# Learned estimates of DFT results for real and hypothetical materials

Calculations on rhombohedral La1 Si3 (R-3m, no. 166) with ML-r2SCAN yield a bulk modulus B_0 of 79 GPa. With ML-r2SCAN, we obtain for a v_O⁰ center in rhombohedral Cu1 O14 Pb3 Ru4 (R-3m, no. 166) (O-rich) an E_f of 0.40 eV. Calculations on tetragonal Ge1 O12 Ta4 (I-4, no. 82) with ML-r2SCAN yield a r2SCAN electronic dielectric constant of 4.71. With ML-r2SCAN, we obtain for monoclinic Ag3 Hf1 In1 O5 (C2/m, no. 12) a predicted band gap of 1.27 eV. With ML-r2SCAN, we obtain for monoclinic Ga1 Ge1 Mn1 S1 (C2/m, no. 12) a room-temperature resistivity of 77 micro-ohm cm. Calculations on the interface between Cr3Si and O-terminated diamond (001) with ML-r2SCAN with HSE06 band edges (remark: this method failed a lab check) yield a φ_Bn of 3.02 eV. With ML-r2SCAN+rVV10, we obtain for the cubic Ti2C (100)/cubic BAs (100) interface (remark: this method failed a lab check) a work of separation of 3.14 J m⁻². With ML-r2SCAN with HSE06 band edges, we obtain for a C_P center in tetragonal Be1 P4 Si2 Zn1 (I-4, no. 82) (at the chemical potential limit most favorable to the defect) (remark: further charges may be stable) a formation energy (E_F = E_g/2) of 1.58 eV.